All values below are estimates from a machine-learned model of what the named method would give, not calculations or measurements. Some random noise has been added.

Property: relaxed separation work (lower of the values for leaving the impurity on the film or on the substrate); system: Cr(110) bonded to Pb-terminated PbTiO3(100) with 12.2 S atoms per square nanometre in between (remark: this method failed a lab check: a work of adhesion's change between two substrates); ML-r²SCAN+rVV10 value: 0.6 J/m^2.
The ML-r²SCAN+rVV10 number for the relaxed separation work (lower of the values for leaving the impurity on the film or on the substrate) of Mo(110) in contact with Sr-terminated SrZrO3(101) across an interface containing 10.4 Cl atoms per square nanometre (remark: this method failed a lab check: a work of adhesion's change between two substrates) is about 0.72 J/m^2.
Modelling Na(110)/polar orthorhombic hafnia-structured ZrO2(210) with 12.9 atoms/nm² of Zr between film and substrate (remark: not checked against measurements) with ML-DFT-r2SCAN, one finds that the relaxed work of separation is 1.02 J/m^2.
For the relaxed separation work for Cu3Au(111) deposited over Mn at 0.80 monolayer coverage on SrO(001) (remark: not checked against measurements), the ML-DFT-r2SCAN value is 1.58 J/m^2.
Evaluating the relaxed work of adhesion for the K(110)/LaAlO3(11-20) interface after the addition of 1.33 ML of C (remark: not checked against measurements) with ML-DFT-r2SCAN gives 0.3 J/m^2.
With ML-DFT-r2SCAN, the impurity-modified work of separation for CuPd(110) on PdCoO2(01-12) with a sheet density of 7.7e14 F atoms per cm² where the two meet (remark: not checked against measurements) is 1.24 J/m^2.
Checked the ML-r²SCAN+rVV10 relaxed interfacial work of separation for a film of Co(0001) on LaScO3(100) with H at a coverage of 0.18 ML at the interface (remark: this method failed a lab check: a work of adhesion's change between two substrates) and got about 1.3 J/m^2.
If you need the work of separation for Rh(001) bonded to Sc2O3(110) with 8.8 atoms/nm² of B in between (remark: this method failed a lab check: a work of adhesion's change between two substrates), ML-r²SCAN+rVV10 gives about 2.08 J/m^2.
